Machine-learning estimates, not calculations

estimated HSE06 predicts that Auᵢ migration in rhombohedral lithium metatantalate [R3c] (charge state +3) has a migration barrier of 2.23 eV.
estimated r2SCAN predicts that Br migration by the vacancy mechanism in SiO2 [P3221] (α-quartz, on O's site, paired with a vacancy of O, charge -1) has a migration barrier of 4.83 eV.
ML-estimated HSE06 gives Ga on W's site next to La on W's site in 2H-WSe2 [P63/mmc] a binding energy for neutral pair from neutral constituents (positive = bound) of 1.22 eV.
ML-predicted r2SCAN predicts that Luᵢ migration in zinc-blende boron nitride [F4̄3m] (charge state +3) has a migration barrier of 2.75 eV.
ML-estimated r2SCAN gives Mo migration by the interstitial mechanism in AlAs [F-43m] (zinc-blende, charge +3) a migration barrier of 1.8 eV.
surrogate HSE06 gives a complex of Cu on the Hf site and Ti on the Hf site in monoclinic hafnium(IV) oxide [P2₁/c] a binding energy for Cu_Hf⁻² + Ti_Hf⁰ → (Cu_Hf–Ti_Hf)⁻² (positive = bound) of 0.36 eV.
surrogate HSE06 predicts that a complex of K on the Al site and Sn on the Al site in alpha-aluminum(III) oxide (remark: shallow levels aren't counted) has an acceptor ionization energy (0/-1) of 1.56 eV.
ML-predicted HSE06 gives a complex of W on the Be site and Zn on the Be site in alpha-beryllium monoxide a binding energy for W_Be⁻² + Zn_Be⁻² → (W_Be–Zn_Be)⁻⁴ (positive = bound) of -0.07 eV.
estimated HSE06 gives Beᵢ migration in rutile germanium(IV) oxide [P4₂/mnm] (charge state +2) a migration barrier of 0.71 eV.
ML-HSE06 predicts that a Ge-vacancy complex in C (carbon) [Fd3̄m] has a binding energy for Ge_C⁰ + V_C⁻² → (Ge_C–V_C)⁻² (positive = bound) of 8.46 eV.
ML-predicted HSE06 predicts that a complex of As on the In site and O on the P site in zinc-blende indium monophosphide has a binding energy for As_In⁰ + O_P⁰ → (As_In–O_P)⁰ (positive = bound) of 1.18 eV.
estimated HSE06 predicts that Si on N's site next to a vacancy of Al in wurtzite AlN [P63mc] (remark: shallow levels aren't counted) has a transition level ε(+3/+2) measured from the VBM of 1.29 eV.
ML-predicted HSE06 gives a complex of P on the Mg site and a F interstitial in rock-salt magnesium monoxide a binding energy for P_Mg⁺³ + Fᵢ⁻¹ → (P_Mg–Fᵢ)⁺² (positive = bound) of 2.06 eV.
ML-estimated HSE06 predicts that a complex of S on the O site and the In vacancy in InGaZnO₄ (indium gallium zinc oxide) [P2/m] (ordered alloy) has a binding energy for S_O⁰ + V_In⁰ → (S_O–V_In)⁰ (positive = bound) of 3.71 eV.
ML-HSE06 gives a complex of As on the Si site and Pt on the C site in 4H-carborundum (remark: shallow levels aren't counted) an acceptor ionization energy (0/-1) of 2.48 eV.
ML-estimated r2SCAN predicts that Coᵢ migration in hexagonal lanthanum sesquioxide [P3̄m1] (charge state +2) has a migration barrier of 1 eV.
estimated r2SCAN predicts that diffusion of the Ni_Ge-V_Ge complex in diamond-cubic germanium [Fd3̄m] (charge state -1) has a migration barrier of 0.81 eV.
estimated HSE06 predicts that C on Hf's site next to interstitial Li in HfZrO4 [Pc] (an ordered alloy) has a binding energy for C_Hf⁻⁴ + Liᵢ⁻¹ → (C_Hf–Liᵢ)⁻⁵ (positive = bound) of 2.44 eV.
ML-predicted HSE06 gives a complex of La on the Ga site and Mn on the Ga site in wurtzite gallium mononitride [P6₃mc] a binding energy for La_Ga⁰ + Mn_Ga⁻¹ → (La_Ga–Mn_Ga)⁻¹ (positive = bound) of 0.14 eV.
surrogate HSE06 gives a complex of K on the Y site and a Cu interstitial in C-type yttrium sesquioxide a binding energy for K_Y⁻² + Cuᵢ⁻¹ → (K_Y–Cuᵢ)⁻³ (positive = bound) of -0.19 eV.
surrogate HSE06 gives Se on O's site next to Sn on In's site in bixbyite In2O3 [Ia-3] a binding energy for neutral pair from neutral constituents (positive = bound) of -0.01 eV.
ML-HSE06 gives O migration by the interstitial mechanism in Si3N4 [P63/m] (β-phase, charge +2) a migration barrier of 1.59 eV.
ML-estimated HSE06 predicts that a complex of F on the O site and Sc on the Ti site in anatase (titanium(IV) oxide) has a binding energy for n-type limit, E_F = E_c (positive = bound) of 0.16 eV.
ML-predicted HSE06 gives Nb on Sc's site next to a vacancy of Sc in cubic Sc2O3 [Ia-3] (remark: shallow levels aren't counted) a transition level ε(-1/-2) measured down from the CBM of 1.15 eV.
estimated r2SCAN predicts that Taᵢ migration in fluorite-type calcium difluoride [Fm3̄m] (charge state +2) has a migration barrier of 1.97 eV.
ML-estimated HSE06 predicts that a complex of As on the Sn site and Ta on the Sn site in cassiterite (tin(IV) oxide) has a binding energy for As_Sn⁺¹ + Ta_Sn⁺¹ → (As_Sn–Ta_Sn)⁺² (positive = bound) of -0.2 eV.
estimated HSE06 gives a complex of C on the O site and Lu on the Ga site in β-gallium sesquioxide [C2/m] (remark: shallow levels aren't counted) an acceptor ionization energy (0/-1) of 3.67 eV.
ML-estimated HSE06 gives a complex of Ge on the Sn site and Ge on the Sn site in romarchite (tin(II) oxide) a binding energy for neutral pair from neutral constituents (positive = bound) of -0.03 eV.
surrogate HSE06 predicts that Zr on Al's site next to interstitial Ni in rhombohedral LaAlO3 [R-3c] has a binding energy for Zr_Al⁺¹ + Niᵢ⁺¹ → (Zr_Al–Niᵢ)⁺² (positive = bound) of -0.06 eV.
surrogate r2SCAN predicts that Crᵢ migration in monoclinic zirconium(IV) oxide [P2₁/c] (charge state +6) has a migration barrier of 2.15 eV.
surrogate HSE06 predicts that a complex of W on the Hf site and a vanadium interstitial in hafnon (hafnium(IV) silicate) (remark: shallow levels aren't counted) has a transition level ε(+2/+1) measured from the VBM of 3.4 eV.
ML-predicted HSE06 predicts that Zrᵢ migration in cuprite red copper oxide [Pn3̄m] (charge state +4) has a migration barrier of 1.03 eV.